At the ML-r²SCAN+U shifted to the HSE06 gap level, Fr2LiFeF6 (Fm-3m) shows a theoretical maximum power conversion efficiency of a 0.5 μm thick solar cell from direct absorption of 0.0 %.
At the ML-r²SCAN shifted to the HSE06 gap + spin-orbit coupling level, Pb3As2Se2S4 (R-3m) shows a theoretical maximum power conversion efficiency of a 0.5 μm thick solar cell from direct absorption of 8.7 %.
At the ML-r²SCAN shifted to the HSE06 gap level, K2Cr2UO9(NO3)2 (P-1) shows a theoretical maximum power conversion efficiency of a 0.5 μm thick solar cell from direct absorption of 0.1 %.
At the ML-r²SCAN+rVV10 shifted to the HSE06 gap level, C10H6F3LiN6 (P-1) shows a theoretical maximum power conversion efficiency of a 0.5 μm thick solar cell from direct absorption of 0.0 %.